- BaGeF6(11-20) (R-3m)/Zr3GeO8(101) (I-42m) interface: ML-r²SCAN+rVV10 with HSE06 band edges valence band offset of BaGeF6 with respect to Zr3GeO8 -3.01 eV
- C2/c Y2SiO5(10-1) on Pa-3 RuTe2(100): ML-r²SCAN+rVV10 with HSE06 band edges valence band offset of Y2SiO5 with respect to RuTe2 -2.54 eV